Estimated by a model fitted to DFT

Q: What does surrogate r²SCAN+rVV10 give for PdGe(101) on top of Ta$_{5}$B$_{6}$(010)?
A: The work of separation is 3.41 J/m².

Task: estimate the surrogate r²SCAN+rVV10 result for RhTe(10$\bar{1}$0) on top of Sr$_{2}$TiO$_{4}$(110) (remark: this method failed a lab check: work of separation).
Answer: work of separation 0.41 J/m²

Q: What does surrogate r²SCAN+rVV10 give for Sc$_{3}$InN(100) on top of Pd$_{2}$B(010)?
A: The work of separation is 3.05 J/m².

Q: What does surrogate r²SCAN+rVV10 give for Cu$_{2}$S(101) on top of Sb$_{2}$AsS$_{2}$(20$\bar{1}$)?
A: The work of separation is 0.65 J/m².